Approximate values from a learned model for real and hypothetical materials (not simulated directly).

ML-r2SCAN+rVV10 run on Co(0001) on a ζ-Fe2N-structured Mo2C(110) substrate (remark: this method failed a lab check) finished: W_sep = 4.1 J/m2
ML-r2SCAN+rVV10 run on Li(110) on ReB2(10−10) (rhenium diboride structure) (remark: this method failed a lab check) finished: W_sep = 2.9 J/m2
ML-r2SCAN+rVV10 run on Ru(0001) on a WSi-terminated W5Si3-structured W5Si3(110) substrate (remark: this method failed a lab check) finished: W_sep = 5.3 J/m2
ML-r2SCAN+rVV10 run on CuAu(101) on Ga2O3(010) (β-gallia structure) (remark: this method failed a lab check) finished: W_sep = 1.5 J/m2
ML-r2SCAN+rVV10 run on Pt(111) on NbB(010) (CrB structure) (remark: this method failed a lab check) finished: W_sep = 5.3 J/m2
ML-r2SCAN+rVV10 run on Cu(001) on a TiSi2(111) (C49 type) substrate (remark: this method failed a lab check) finished: W_sep = 2.8 J/m2
ML-r2SCAN+rVV10 run on Ce(111) on a matlockite-structured LaOCl(001) substrate (remark: this method failed a lab check) finished: W_sep = 0.6 J/m2
ML-r2SCAN+rVV10 run on W(110) on ZrO2(−111) (baddeleyite structure) (remark: this method failed a lab check) finished: W_sep = 1.9 J/m2